Surrogate-model predictions

TiO2 (P42/mnm), As migration by the interstitial mechanism, rutile, charge +1 / estimated DFT-r2SCAN / migration barrier: 0.89 eV
m-zirconia, nearest-neighbor Sc_Zr–Zr_O pair / estimated DFT-HSE06 / Eb (positive = bound) for EF at the CBM: 0.06 eV
monoclinic hafnium oxide (P2_1/c, monoclinic), nearest-neighbor La_Hf–Fe_i pair / estimated DFT-HSE06 (remark: shallow levels aren't counted) / charge-state transition level (+2/+1) referenced to the VBM: 2.07 eV
zinc-blende GaAs (F-43m), Mg on Ga's site next to Ta on Ga's site / ML-predicted DFT-HSE06 / Eb (positive = bound) for (Mg_Ga-Ta_Ga)^{+1} from Mg_Ga^{-1} + Ta_Ga^{+2}: 0.56 eV